At the ML-DFT-r2SCAN level, NiRh₂Pt in I-4m2 shows a reflectivity (633 nm) of 78.5 %.

According to ML-DFT-r2SCAN, CaPd₂Al in Pnma has a reflectivity (633 nm) of 60.5 %.

At the ML-DFT-r2SCAN level, Pd₆Au₂Al in C2/m shows a reflectivity (633 nm) of 64.9 %.

At the ML-DFT-r2SCAN level, CaTiBeGa₉ in I4mm shows a reflectivity (633 nm) of 68.0 %.

According to ML-DFT-r2SCAN, HfNi₂Ga₅ in I4/mmm has a reflectivity (633 nm) of 56.4 %.

According to ML-DFT-r2SCAN, LaAuAg4 in Pmma has a reflectivity (633 nm) of 65.1 %.

At the ML-DFT-r2SCAN level, Sc₁₀Tl₈Zn₂In in P4/mmm shows a reflectivity (633 nm) of 52.6 %.

At the ML-DFT-r2SCAN level, Ag₄SbSe₅ in I4 shows a reflectivity (633 nm) of 34.0 %.

At the ML-r²SCAN+rVV10 level, Sc₆Pt₂FS₃ in C2/m shows a reflectivity (633 nm) of 37.8 %.

According to ML-DFT-r2SCAN, MgIrPdGa in Pmmm has a reflectivity (633 nm) of 55.8 %.

According to ML-r²SCAN+rVV10, Na₃Y₂SnBi₈ in Cmcm has a reflectivity (633 nm) of 61.7 %.

According to ML-DFT-r2SCAN, Mg5Au6Sn in Immm has a reflectivity (633 nm) of 83.1 %.